Rough figures, taken from calculations and perturbed at random

Task: estimate the approximate HSE06 result for sulfur substituting for oxygen paired with tungsten in place of one hafnium atom in monoclinic HfO2 (remark: a level of S_O–W_Hf may be missing).
Answer: binding energy for all-neutral constituents 0.23 eV